Throughout this document, values are a machine-learned model's estimates of what the named functional would produce, not calculations or measurements. Some random noise has been added.

Method: ML-estimated HSE06; property: pair binding energy (energy of the isolated neutral defects minus that of the neutral pair); structure: interstitial Ag and Ag at an interstitial site on neighbouring sites in Ga2O3; value: 0.57 eV.
The ML-estimated HSE06 result for the binding energy (neutral pair relative to its separate neutral parts, positive if bound) of the Pt interstitial and S occupying one Ge site on neighbouring sites in SiGe is 1.36 eV.
When a layer of Bi(0001) on a substrate of ζ-Fe2N-type Mo2C(111) with Cr at an areal density of 2.7 nm^-2 sandwiched between them (remark: not checked against measurements) is treated with ML-estimated r2SCAN, the relaxed work of separation (impurity left on the energetically preferred surface) is about 1.9 J/m².
The ML-estimated HSE06 functional places the total neutral-cluster binding energy for a complex of one vacancy and two In and one Se on adjoining lattice sites in germanium at about 4.0 eV.
For reference, the ML-estimated HSE06 pair binding energy (neutral charge states, negative if unbound) for Cd occupying one Zn site next to substitutional N on the Te site in zinc-blende ZnTe is about 0.9 eV.
With the ML-estimated HSE06 functional, the pairing energy (isolated neutral defects minus neutral pair, positive if bound) for a single Hf interstitial adjacent to substitutional Ta on the W site in WS2 (P63/mmc) works out to about 1.3 eV.
For one C atom in an interstitial position at the junction of RhSn2 and Si(001) (remark: an idealized interface), the segregation energy (energy change on moving the dopant from inside the semiconductor to its most stable interface site) expected from ML-estimated r2SCAN is -2.33 eV.
For the Ru_i defect placed at the Cd (hcp)-on-SiGe(001) interface (remark: an idealized interface), the ML-estimated r2SCAN interface segregation energy is about -1.6 eV.
In the case of substitutional La on the C site and one Mn atom in an interstitial position on neighbouring sites in C (remark: all defects neutral), the pairwise binding energy from ML-estimated HSE06 is 6.00 eV.
